{"formula": "orthorhombic Al1 Mg1 Ni1", "sg": "Pcca, #54", "case": "(120) facet", "xc": "ML-r²SCAN", "surface formation energy [J/m2]": 1.43}
{"formula": "orthorhombic Hf2 S3 Sr2 Te3", "sg": "Pnma, #62", "case": "(001) facet", "xc": "ML-r²SCAN", "surface formation energy [J/m2]": 0.35}